Machine-learning estimates, not calculations

Crystal & Symmetry & Case & Method & Remark & Result \\
\hline
baddeleyite-type hafnia & - & Va$_{\mathrm{Hf}}$–Al$_{\mathrm{Hf}}$ & ML-predicted hybrid DFT (HSE06) & shallow levels aren't counted & (0/−) charge transition level above the VBM 1.23 eV \\
4H-silicon carbide & - & O$_{\mathrm{i}}$–Se$_{\mathrm{Si}}$ & ML-estimated hybrid DFT (HSE06) & shallow levels aren't counted & (0/2−) charge transition level above the VBM 3 eV \\
monoclinic gallium(III) oxide & - & Ga$_{\mathrm{i}}$–C$_{\mathrm{Ga}}$ & estimated hybrid DFT (HSE06) & shallow levels aren't counted & (2+/+) charge transition level above the VBM 3.82 eV \\
disilicon dinitride oxide & Cmc2$_{1}$ & Na$_{\mathrm{Si}}$–Fe$_{\mathrm{Si}}$ & ML-estimated hybrid DFT (HSE06) & shallow levels aren't counted & (3−/4−) charge transition level above the VBM 3.95 eV \\
IGZO & P2/m & Ga$_{\mathrm{Zn}}$–Ag$_{\mathrm{In}}$, compositionally ordered alloy & surrogate hybrid DFT (HSE06) & shallow levels aren't counted & (0/−) charge transition level above the VBM 1.1 eV \\
HZO & Pc & Ta$_{\mathrm{Hf}}$–Si$_{\mathrm{Zr}}$, compositionally ordered alloy & ML-hybrid DFT (HSE06) & shallow levels aren't counted & (3−/4−) charge transition level above the VBM 5.36 eV \\
θ-Al2O3 & C2/m & Br on O's site next to Mo on Al's site & surrogate hybrid DFT (HSE06) & shallow levels aren't counted & (2+/+) charge transition level above the VBM 2.99 eV \\
diamond cubic Si & Fd-3m & interstitial C next to interstitial Si & surrogate hybrid DFT (HSE06) & shallow levels aren't counted & (+/0) charge transition level above the VBM 0.57 eV \\